{"compound": "intermetallic KRhIn4", "space_group": "Cmcm, no. 63", "method": "ML-r2SCAN meta-GGA", "permittivity at 633 nm (ε1)": -9.8}
{"compound": "B1 neodymium monotelluride", "method": "ML-r²SCAN+rVV10", "permittivity at 633 nm (ε1)": -1.6}
{"compound": "intermetallic CaPdCd2", "space_group": "P-6, no. 174", "method": "ML-r2SCAN meta-GGA", "permittivity at 633 nm (ε1)": -11.0}
{"compound": "Y5MgSc3MnTe15", "space_group": "P4mm, no. 99", "method": "ML-r²SCAN+rVV10", "permittivity at 633 nm (ε1)": 8.5}
{"compound": "Ge6FeAl", "space_group": "Pm-3, no. 200", "method": "ML-r2SCAN meta-GGA", "permittivity at 633 nm (ε1)": 9.9}
{"compound": "Y2Pt9Rh", "space_group": "P4/mmm", "method": "ML-r2SCAN meta-GGA", "permittivity at 633 nm (ε1)": -2.6}
{"compound": "intermetallic Mg3Ni4Ga7", "space_group": "Cc, no. 9", "method": "ML-r2SCAN meta-GGA", "permittivity at 633 nm (ε1)": -7.1}
{"compound": "CaTaP (calcium tantalum phosphide)", "space_group": "P4/nmm, no. 129", "method": "ML-r²SCAN+rVV10", "permittivity at 633 nm (ε1)": 7.4}
{"compound": "LuMgSi2Rh3", "space_group": "Pna21", "method": "ML-r2SCAN meta-GGA", "permittivity at 633 nm (ε1)": 0.8}
{"compound": "intermetallic RhFeCuZn", "space_group": "F-43m, no. 216", "method": "ML-r2SCAN meta-GGA", "permittivity at 633 nm (ε1)": -1.0}
{"compound": "LaRu2SiP", "space_group": "I4mm, no. 107", "method": "ML-r2SCAN meta-GGA", "permittivity at 633 nm (ε1)": 7.5}
{"compound": "LaZrMg4", "space_group": "F-43m", "method": "ML-r2SCAN meta-GGA", "permittivity at 633 nm (ε1)": -6.3}
{"compound": "intermetallic CaAlNiAu9", "space_group": "P2_12_12, no. 18", "method": "ML-r2SCAN meta-GGA", "permittivity at 633 nm (ε1)": -10.7}
{"compound": "intermetallic La3Pt4Cu2", "space_group": "C2/m, no. 12", "method": "ML-r2SCAN meta-GGA", "permittivity at 633 nm (ε1)": 5.7}
{"compound": "La3Ni2Zn", "space_group": "P4/mmm", "method": "ML-r2SCAN meta-GGA", "permittivity at 633 nm (ε1)": 0.6}
{"compound": "BaIrSiBi", "space_group": "P4/nmm, no. 129", "method": "ML-r²SCAN+rVV10", "permittivity at 633 nm (ε1)": -1.3}
{"compound": "ScIr4CuGa2", "space_group": "P4/mmm", "method": "ML-r2SCAN meta-GGA", "permittivity at 633 nm (ε1)": 9.0}
{"compound": "Sc4Si2SeS", "space_group": "Cmmm, no. 65", "method": "ML-r2SCAN meta-GGA", "permittivity at 633 nm (ε1)": 4.0}
{"compound": "intermetallic Yb3Mn6Pd5", "space_group": "Immm, no. 71", "method": "ML-r2SCAN meta-GGA", "permittivity at 633 nm (ε1)": -3.2}
{"compound": "V2Zn3InCo2Cu", "space_group": "Pmn21", "method": "ML-r2SCAN meta-GGA", "permittivity at 633 nm (ε1)": 2.4}
{"compound": "Sc2Al", "space_group": "Pnma", "method": "ML-r2SCAN meta-GGA", "permittivity at 633 nm (ε1)": -2.0}
{"compound": "BaPd4Mg2", "space_group": "Cmmm", "method": "ML-r2SCAN meta-GGA", "permittivity at 633 nm (ε1)": -2.7}
{"compound": "KIn2HgTe (potassium indium mercury telluride)", "space_group": "Pmma, no. 51", "method": "ML-r²SCAN+rVV10", "permittivity at 633 nm (ε1)": 4.7}
{"compound": "Y4Ag2Pt", "space_group": "R-3m", "method": "ML-r2SCAN meta-GGA", "permittivity at 633 nm (ε1)": -6.0}